Machine-learning estimates (not calculations).

film of K (110) on Pt2Si (101)
functional: ML-r2SCAN+rVV10
remark: this method failed a lab check
contact angle: 0 deg

film of Rh (111) on MgTiO3 (0001)
functional: ML-r2SCAN+rVV10
remark: this method failed a lab check
contact angle: 129 deg

Sn(100) on ZrO2-ended BaZrO3(001) (cubic perovskite structure)
functional: ML-r2SCAN+rVV10
remark: this method failed a lab check
contact angle: 81 deg

Ir(111) on WO3(010) (monoclinic tungsten trioxide structure)
functional: ML-r2SCAN+rVV10
remark: this method failed a lab check
contact angle: 140 deg

film of Cu3Au (111) on CaMoO4 (112)
functional: ML-r2SCAN+rVV10
remark: this method failed a lab check
contact angle: 127 deg

film of K (110) on KCl (001)
functional: ML-r2SCAN+rVV10
remark: this method failed a lab check
contact angle: 87 deg

film of Ru (0001) on B-ended Mo2B (001)
functional: ML-r2SCAN+rVV10
remark: this method failed a lab check
contact angle: 54 deg

film of Rh (001) on polar orthorhombic hafnia-structured ZrO2 (210)
functional: ML-r2SCAN+rVV10
remark: this method failed a lab check
contact angle: 117 deg

TiAl(101) on NiSi(111) (MnP structure)
functional: ML-r2SCAN+rVV10
remark: this method failed a lab check
contact angle: 46 deg

film of Cu3Au (111) on Ti-ended Ti5Si3 (0001)
functional: ML-r2SCAN+rVV10
remark: this method failed a lab check
contact angle: 18 deg

film of Pt (001) on Pd2Si (10−11)
functional: ML-r2SCAN+rVV10
remark: this method failed a lab check
contact angle: 64 deg

film of Mg (0001) on Ta2Si (112)
functional: ML-r2SCAN+rVV10
remark: this method failed a lab check
contact angle: 0 deg